Estimates from a network trained on simulations for possibly hypothetical materials (not calculations).

Calculations on Re4PS8Br2 (Pca21) with ML-r2SCAN+rVV10 yield an effective mass of a hole (m*h) of 5.3 mₑ. Calculations on AlSnAsO4 (P1) with ML-r2SCAN+rVV10 yield an effective mass of a hole (m*h) of 1.28 mₑ. Calculations on LiBaIrF6 (F-43m) with ML-DFT (r2SCAN) yield an effective mass of a hole (m*h) of 18.9 mₑ. With ML-r2SCAN+rVV10, we obtain for C16H20FeLiN (P-1) an effective mass of a hole (m*h) of 30.7 mₑ. Calculations on Li2SnF6 (P42/mnm) with ML-DFT (r2SCAN) yield an effective mass of a hole (m*h) of 4.3 mₑ. With ML-r2SCAN+U+rVV10, we obtain for CsTl2PuBr6 (Pca21) an effective mass of a hole (m*h) of 17.8 mₑ. Calculations on RbSrBiBr6 (P-31c) with ML-r2SCAN+rVV10 yield an effective mass of a hole (m*h) of 13.6 mₑ. With ML-DFT (r2SCAN), we obtain for Li6Gd(YO3)3 (Cc) an effective mass of a hole (m*h) of 3.8 mₑ. Calculations on In2MgSiSe4 (Pna21) with ML-HSE06 with spin-orbit coupling where it matters, averaged at 300 K, over all directions yield a direction-averaged hole mass from HSE06 of 0.62 mₑ. With ML-DFT (r2SCAN), we obtain for BaZr4N6 (Cmcm) an effective mass of a hole (m*h) of 1.61 mₑ. Calculations on Ag15B16BrO32 (P1) with ML-DFT (r2SCAN) yield an effective mass of a hole (m*h) of 9.8 mₑ. Calculations on Tl2Cr2PuS6 (C2/m) with ML-DFT (r2SCAN) yield an effective mass of a hole (m*h) of 1.67 mₑ. Calculations on RbBi4SbMoO13 (Ima2) with ML-DFT (r2SCAN) yield an effective mass of a hole (m*h) of 4.9 mₑ. Calculations on Ge37H28O4 (I-4) with ML-r2SCAN+rVV10 yield an effective mass of a hole (m*h) of 1.67 mₑ. With ML-r2SCAN+rVV10, we obtain for Li3BaHoO4 (P1) an effective mass of a hole (m*h) of 2.58 mₑ. Calculations on C17H12Br2N2O2Pb (P-1) with ML-r2SCAN+rVV10 yield an effective mass of a hole (m*h) of 5.5 mₑ.